| compound | symmetry | theory | remark | result |
|---|---|---|---|---|
| C8H10Br2O2Ru | P-1, #2 | ML-r2SCAN+rVV10 | - | effective mass of a hole (m*h) 15.1 mₑ |
| AlLaS3 | Pna21, #33 | ML-r2SCAN | - | isotope-pure κph at T = 300 K, averaged over directions (BTE, r2SCAN) 1.80 W m-1 K-1 |
| K0.5Ag0.5TaO3/KNbO3 on SrHf0.5Ti0.5O3(001) | - | an ML model of a dielectric-dependent hybrid+SOC | this method failed a lab check | Ev(first layer) - Ev(second layer) 0.02 eV |
| amorphous Ti0.89Zr0.11O2 | - | ML-r2SCAN | a learned potential made the glass | static relative permittivity εr 31.6 |